amorphous Si61Fe33Ta6 oxide by ML-r²SCAN+rVV10 (remark: a learned potential made the glass) → formation energy per atom (E$_{form}$) -2.8 eV per atom
amorphous Hf48La36Mg16 oxide by ML-r²SCAN+rVV10 (remark: a learned potential made the glass) → formation energy per atom (E$_{form}$) -3.7 eV per atom
a-W$_{0.86}$B$_{0.14}$O$_{2.79}$ by ML-r²SCAN+rVV10 (remark: a learned potential made the glass) → formation energy per atom (E$_{form}$) -2.2 eV per atom
a-CaO-Al$_2$O$_3$-ZrO$_2$ (31.3 mol% ZrO$_2$ and 20.5 mol% Al$_2$O$_3$, balance CaO) by ML-r²SCAN+rVV10 (remark: a learned potential made the glass) → formation energy per atom (E$_{form}$) -3.4 eV per atom
amorphous Si88B6Zr6 oxynitride with 16% N by ML-r²SCAN+rVV10 (remark: a learned potential made the glass) → formation energy per atom (E$_{form}$) -2.6 eV per atom
a-TiO$_2$-Na$_2$O-SiO$_2$ (21.2 mol% Na$_2$O and 8.5 mol% SiO$_2$, balance TiO$_2$) by ML-r²SCAN+rVV10 (remark: a learned potential made the glass) → formation energy per atom (E$_{form}$) -3.0 eV per atom
amorphous Si36Sn11Te53 by ML-r²SCAN+rVV10 (remark: a learned potential made the glass) → formation energy per atom (E$_{form}$) 0.0 eV per atom
a-ZrO$_2$-HfO$_2$-La$_2$O$_3$ (38.8 mol% HfO$_2$ and 17.6 mol% La$_2$O$_3$, balance ZrO$_2$) by ML-r²SCAN+rVV10 (remark: a learned potential made the glass) → formation energy per atom (E$_{form}$) -3.7 eV per atom
a-Al$_2$O$_3$-ZrO$_2$-Ga$_2$O$_3$-TiO$_2$ (32.6 mol% Al$_2$O$_3$, 9.9 mol% TiO$_2$ and 9.2 mol% Ga$_2$O$_3$, balance ZrO$_2$) by ML-r²SCAN+rVV10 (remark: a learned potential made the glass) → formation energy per atom (E$_{form}$) -3.2 eV per atom
amorphous Al$_2$O$_3$/Ta$_2$O$_5$-doped TeO$_2$ (15.2 mol% Al$_2$O$_3$ and 1.8 mol% Ta$_2$O$_5$) by ML-r²SCAN+rVV10 (remark: a learned potential made the glass) → formation energy per atom (E$_{form}$) -1.6 eV per atom
a-Y$_2$O$_3$-ZnO-HfO$_2$ (32.6 mol% ZnO and 19.3 mol% HfO$_2$, balance Y$_2$O$_3$) by ML-r²SCAN+rVV10 (remark: a learned potential made the glass) → formation energy per atom (E$_{form}$) -3.4 eV per atom
a-Si$_{0.87}$Ge$_{0.1}$Hf$_{0.03}$O$_2$ by ML-r²SCAN+rVV10 (remark: a learned potential made the glass) → formation energy per atom (E$_{form}$) -2.9 eV per atom
a-Si$_{0.62}$C$_{0.38}$ (density 2.526 g/cm³) by ML-r²SCAN+rVV10 (remark: a learned potential made the glass) → formation energy per atom (E$_{form}$) 0.3 eV per atom
a-Ge$_{40}$Sb$_{15}$Se$_{19}$Te$_{26}$ by ML-r²SCAN+rVV10 (remark: a learned potential made the glass) → formation energy per atom (E$_{form}$) 0.0 eV per atom
amorphous Si53Ni47 oxynitride with 32% N by ML-r²SCAN+rVV10 (remark: a learned potential made the glass) → formation energy per atom (E$_{form}$) -1.9 eV per atom
a-Al$_2$O$_3$-HfO$_2$ (43.9 mol% Al$_2$O$_3$, balance HfO$_2$) by ML-r²SCAN+rVV10 (remark: a learned potential made the glass) → formation energy per atom (E$_{form}$) -3.4 eV per atom